Mo [Im-3m], dilute Pd solute
functional: ML-r2SCAN meta-GGA
heat of solution with respect to the pure elemental solute: 0.95 eV